Q: What does ML-DFT-HSE06 give for a native O interstitial (O_{i}) in Ba1 Hf2 O6 Pb1 in R3 (remark: further charges may be stable)?
A: The charge-state transition level (+1/0) referenced to the VBM is 0.5 eV.

Q: What does ML-r²SCAN+rVV10 give for the Fe(110)–single-layer GeS interface?
A: The energy per unit area to separate the interface into unrelaxed slabs is 3.3 J/m2.

Task: estimate the ML-DFT-r2SCAN result for lithium pertechnetate in P-1.
Answer: estimated Eg 3.7 eV

Task: estimate the ML-DFT-r2SCAN result for a neutral Ga monovacancy (V_{Ga}) in Ga2 Ge1 Mg1 N4 in I-42m (Ga-rich).
Answer: E_f 7.6 eV

Q: What does ML-r²SCAN+D3 give for amorphous Ge–Si–As–Te–Se (11 at.% Ge, 15 at.% Si, 18 at.% As, 18 at.% Te and 38 at.% Se) (remark: a learned potential made the glass)?
A: The estimated band gap excluding tail states is 1.5 eV.

Q: What does ML-RPBE give for In1 Pd1 Y1 Zn1(110) surface in F-43m?
A: The RPBE ΔE_ads(*O) is -1.7 eV.

Q: What does ML-r²SCAN+rVV10 with HSE06 band edges give for Im-3m Ta(110) on R-3m Bi2GeTe4(0001) (remark: this method failed a lab check)?
A: The ΦBn is -0.3 eV.

Q: What does ML-DFT-r2SCAN give for Ag3 Ga3 Si1 Zn2 in Pmm2?
A: The K0 is 82 GPa.

Q: What does ML-DFT-r2SCAN give for Rb1 S3 Ta1 in Cc?
A: The r2SCAN high-frequency relative permittivity is 5.9.

Q: What does ML-DFT-r2SCAN give for C38H30CuN4O4(12-1) surface in P-1?
A: The specific surface energy is 0.1 J/m2.

Task: estimate the ML-r²SCANh result for Ba2GeO4 in Pnma (remark: without LO-TO splitting).
Answer: highest-frequency Γ mode without LO–TO splitting 785 1/cm

Task: estimate the ML-r²SCAN+rVV10 with HSE06 band edges result for the ZrSiSe–single-layer MoTe2 interface (remark: this method failed a lab check).
Answer: ΦBn 1.2 eV

Task: estimate the ML-r²SCAN+U+rVV10 result for Br24 Fe6 In3 K2 Tl1 in I-4m2.
Answer: formation energy per atom -0.9 eV per atom

Q: What does ML-DFT-r2SCAN give for Pt7 Rh2 Sc3 in Cmmm?
A: The plasma energy is 4.0 eV.

Task: estimate the ML-r²SCAN with hybrid band edges result for Al0.9Mg0.1O1.45/Ge (remark: a learned potential made the glass; this method failed a lab check).
Answer: electron tunneling barrier 2.8 eV

Q: What does ML-r²SCAN on a learned potential's paths give for Pt migration by the interstitial mechanism in Pt in Fm-3m (path: the easiest)?
A: The activation energy for migration is 0.7 eV.

Q: What does ML-DFT-r2SCAN give for F5 Li1 Sn1 in C2/c?
A: The formation energy per atom is -2.9 eV per atom.

Task: estimate the ML-DFT-r2SCAN result for B1 Hf1 Mn1 in Cmcm.
Answer: plasma energy 3.0 eV

Task: estimate the ML-HSE06+SOC result for the InGaAs (81.25% In)/AlGaSb (87.5% Al) heterojunction, pseudomorphic on Al0.8125Ga0.1875Sb(001) (remark: this method failed a lab check).
Answer: barrier height for holes going from In0.8125Ga0.1875As to Al0.875Ga0.125Sb -0.1 eV

Task: estimate the ML model of the study of a defect (r²SCAN, against HSE06's band edges) result for a substitutional Si impurity at the Ga site (Si_{Ga}) in monocalcium gallate in Pnma (remark: further charges may be stable).
Answer: defect formation energy E_f (EF at midgap, most favorable chemical potentials) 0.1 eV

Task: estimate the ML-r²SCAN+rVV10 result for Cs5SnP3 in Pnma.
Answer: mh* 3 m₀

Q: What does ML-GW (G0W0 from r²SCAN) give for O6 Y2 Zn3 in P1?
A: The estimated Eg is 4.2 eV.

Task: estimate the ML-DFT-PBEsol result for Ag1 In2 Zr1 in P4/mmm.
Answer: K0 100 GPa

Q: What does ML-DFT-r2SCAN give for amorphous Ca48Si22P14Ta16 (remark: a learned potential made the glass)?
A: The density is 3.6 g/cm^3.

Task: estimate the ML-DFT-r2SCAN result for Ga1 Na1 S4 Zn2 in Pmn21.
Answer: average LTC at 300 K excluding isotope scattering, from r2SCAN Boltzmann transport calculations 5 W/mK

Q: What does ML-DFT-r2SCAN give for Al2 Fe1 Si2 W1 in Pmma?
A: The modulus of rigidity is 133 GPa.

Q: What does ML-DFT-r2SCAN give for CaRuIn6 in P4/mmm?
A: The K0 is 62 GPa.

Task: estimate the ML-DFT-r2SCAN result for Al2 Sc1 Y2 in P4/mbm.
Answer: K0 65 GPa

Q: What does ML-DFT-r2SCAN give for magnesium rubidium phosphate in P21?
A: The optical dielectric constant is 2.3.

Task: estimate the ML-HSEsol result for Mg1 Na2 Sn1 Te4 in I-42m.
Answer: estimated Eg 1.3 eV

Task: estimate the ML model of a learned potential result for amorphous Y-Si-Al-O-N (cation ratio Y:Si:Al = 49:45:6, N/(N+O) = 0.17).
Answer: density 4.0 g/cm^3

Task: estimate the ML-r²SCAN+rVV10 result for rhombohedral perovskite-structured LaAlO3(11−20) covered by Bi(0001) (remark: this method failed a lab check).
Answer: work of separation W_sep 0.4 J/m2